Surrogate-model predictions

Within estimated HSE06, a single In atom replacing Hf with Cu at an interstitial site as its nearest neighbour in HfZrO4 (Pc) (an ordered alloy) is found to have a charge-conserving binding energy for In_Hf(0) + Cu_i(+2) → In_Hf–Cu_i(+2) of 0.65 eV.
Within estimated HSE06, interstitial Nb in the +2 charge state in ZrO2 (P42/nmc) (tetragonal) is found to have a migration barrier of 2.12 eV.
Within ML-predicted r2SCAN, Br migration by the vacancy mechanism in ZnO (P63mc) (wurtzite, on O's site, paired with a vacancy of O, charge +3) is found to have a migration barrier of 1.61 eV.
Within ML-predicted HSE06, substitutional Ca on the Sc sublattice paired with Zn in place of one Sc atom in cubic Sc2O3 (Ia-3) (remark: shallow levels aren't counted) is found to have a -1/-2 level below the conduction band minimum of 4.28 eV.
Within ML-predicted HSE06, Ga migration by the vacancy mechanism in InP (F-43m) (zinc-blende, on P's site, paired with a vacancy of P, charge +1) is found to have a rate-limiting migration barrier of 2.31 eV.
Within ML-r2SCAN, Se migration by the interstitial mechanism in LaAlO3 (R-3c) (rhombohedral, charge 0) is found to have a rate-limiting migration barrier of 1.24 eV.
Within surrogate HSE06, interstitial Li next to interstitial Si in diamond cubic Si is found to have a binding energy of the pair in charge state 0 of 1.16 eV.
Within ML-estimated r2SCAN, vacancy-mediated S diffusion in ZnSe (F-43m) (zinc-blende, on Se's site, paired with a vacancy of Se, charge +2) is found to have a migration barrier of 1.53 eV.
Within ML-r2SCAN, P_O bound to a nearest-neighbour O vacancy with charge +1 in HfO2 (polar orthorhombic) is found to have a migration enthalpy of 1.68 eV.
Au on interstitial sites in charge state +2 in YOF (rhombohedral) was studied in surrogate HSE06, where its kinetic barrier to long-range diffusion equals 1.58 eV.
The Zn_Si-V_Si pair in zinc-blende SiGe (an ordered alloy) was studied in surrogate HSE06, where its binding energy of the pair in charge state -3 equals -0.23 eV.
In replacing a Si atom paired with S replacing an O atom in orthorhombic Si2N2O was studied in ML-estimated HSE06, where its binding energy at E_F = the valence band's top equals 3.22 eV.